Machine-learning estimates, not calculations

compound	symmetry	case	theory	result
4H-SiC	-	single F atom replacing C next to the C interstitial	ML-estimated HSE06	binding energy of the complex formed via F_C(+1) + C_i(-1) → F_C–C_i(0) 4.67 eV
beta-Si3N4	P63/m	Sb_Si substitutional defect paired with one Fe atom in place of a host Si atom at nearest-neighbour distance	ML-predicted HSE06	binding energy for Fe_Si(0) + Sb_Si(+1) → Fe_Si–Sb_Si(+1) 0.19 eV
wurtzite AlN	P63mc	Li_i interstitial beside a Be_i interstitial	estimated HSE06	binding energy evaluated at the conduction band's bottom 0.8 eV
anatase TiO2	-	nearest-neighbor pair of an extra, interstitial Fe atom and Hf on the Ti site	ML-HSE06	charge-conserving binding energy for Hf_Ti(0) + Fe_i(+2) → Hf_Ti–Fe_i(+2) -0.02 eV
monoclinic HfO2	P21/c	vacancy on the O sublattice and the N-on-O substitution on neighbouring sites	estimated HSE06	complex binding energy, N_O(+2) + v_O(+2) → N_O–v_O(+4) -0.38 eV
diamond	-	single Li interstitial paired with substitutional S on the C site at nearest-neighbour distance	ML-HSE06	complex binding energy with E_F at the valence band's top -2.17 eV
α-quartz GeO2	P3121	Se at a site normally held by O immediately neighbouring the Cu_i defect	ML-predicted HSE06	binding energy (positive if they attract) (Se_O(+1) + Cu_i(+1) → Se_O–Cu_i(+2)) 0.09 eV
α-quartz SiO2	-	Lu on Si's site next to a vacancy of O	ML-predicted HSE06	binding energy (Fermi level at the conduction band's bottom) 0.66 eV
cubic BN	-	complex of gallium replacing a nitrogen atom and sodium substituting for boron	surrogate HSE06	binding energy, neutral complex from neutral partners 5.09 eV
zircon-type HfSiO4	-	B_Hf-Na_Si complex	ML-predicted HSE06	complex binding energy, B_Hf(+1) + Na_Si(+1) → B_Hf–Na_Si(+2) 2.37 eV
zinc-blende InP	F-43m	Se on P's site next to Ta on In's site	ML-HSE06	binding energy (attraction positive) for Se_P(+1) + Ta_In(+1) → Se_P–Ta_In(+2) -0.31 eV
m-ZrO2	-	nearest-neighbor pair of P in place of one O atom and Al in place of one Zr atom	ML-estimated HSE06	charge-neutral pair binding energy 3.32 eV
In0.5Ga0.5As, with In and Ga in alternate (001) planes (the real alloy is mostly random)	-	N_As-Si_Ga complex	surrogate HSE06	binding energy at E_F = mid-gap -0.03 eV
wurtzite ZnO	P63mc	Nb on Zn's site next to interstitial vanadium (V, which isn't a vacancy)	surrogate HSE06	binding energy (positive if they attract) (Nb_Zn(+3) + vanadium_i(+2) → Nb_Zn–vanadium_i(+5)) -2.08 eV
α-Al2O3	-	P_O-Si_Al pair	ML-estimated HSE06	binding energy (Fermi level at mid-gap) 1.28 eV
alpha-GaN	-	O on N's site next to interstitial Fe	ML-predicted HSE06	pair binding energy for a Fermi level at mid-gap -0.61 eV
B3 AlAs	-	nearest-neighbor pair of Zn in place of one Al atom and La replacing an Al atom	surrogate HSE06	binding energy in the neutral charge state 0.15 eV
β-Ga2O3	-	nearest-neighbor pair of an extra, interstitial iron atom and a fluorine atom occupying an oxygen site	surrogate HSE06	defect-pair binding energy for F_O(+1) + Fe_i(+1) → F_O–Fe_i(+2) -0.45 eV
C-type Sc2O3	-	Ag in place of one Sc atom next to a Co_i interstitial	ML-HSE06	binding energy of the pair in charge state +3 0.7 eV
romarchite (SnO)	-	single Zn atom replacing Sn paired with interstitial Co at nearest-neighbour distance	ML-estimated HSE06	reaction energy gain for Zn_Sn(0) + Co_i(+1) → Zn_Sn–Co_i(+1) 0.98 eV
HfZrO4	Pc	N on O's site next to interstitial N, an ordered alloy	surrogate HSE06	binding energy (positive if they attract) (N_O(-1) + N_i(+2) → N_O–N_i(+1)) 1.61 eV
rutile SnO2	P42/mnm	complex of a Ge_Sn substitution and interstitial C	ML-predicted HSE06	binding energy, neutral complex from neutral partners 0.77 eV
zinc-blende GaP	-	Y_Ga-Co_i pair	estimated HSE06	binding energy for E_F pinned at the valence band's top 0.22 eV
zinc-blende ZnS	F-43m	P_Zn substitution next to the zinc vacancy	estimated HSE06	equilibrium binding energy at the conduction band's bottom -0.58 eV
diamond cubic Si	Fd-3m	Pd on the Si sublattice paired with Cl at an interstitial site at nearest-neighbour distance	ML-HSE06	binding energy (positive if they attract) (between neutral defects) 1.47 eV
diamond-cubic Ge	Fd-3m	Bi on the Ge site next to a Be_i interstitial	surrogate HSE06	binding energy (positive if they attract) (Bi_Ge(+1) + Be_i(0) → Bi_Ge–Be_i(+1)) 0.44 eV
bixbyite Y2O3	-	Ag on Y's site next to interstitial F	surrogate HSE06	binding energy (positive if they attract) (Ag_Y(-1) + F_i(-1) → Ag_Y–F_i(-2)) 0.24 eV
bixbyite In2O3	-	nearest-neighbour configuration of Ta on the In sublattice and the Al_In substitutional defect	ML-HSE06	binding energy (positive if they attract) (between neutral defects) 0.11 eV
tetragonal SrTiO3	-	nearest-neighbour pair of one Zn atom in place of a host Ti atom and Sc on the Ti sublattice	ML-predicted HSE06	binding energy (positive if they attract) (Sc_Ti(-1) + Zn_Ti(-2) → Sc_Ti–Zn_Ti(-3)) -0.24 eV
2H-WS2	-	Sn on W's site next to a vacancy of W	estimated HSE06	binding energy for Sn_W(-2) + v_W(-1) → Sn_W–v_W(-3) 0.06 eV
orthorhombic Si2N2O	-	nearest-neighbour pair of a vacancy on the Si sublattice and one Cl atom in an interstitial position	ML-predicted HSE06	binding energy (positive if they attract) (v_Si(-2) + Cl_i(0) → v_Si–Cl_i(-2)) 3.9 eV
zircon-type ZrSiO4	-	Cd substituting for Zr adjacent to Y occupying one Zr site	ML-HSE06	binding energy associated with Cd_Zr(0) + Y_Zr(0) → Cd_Zr–Y_Zr(0) 0.49 eV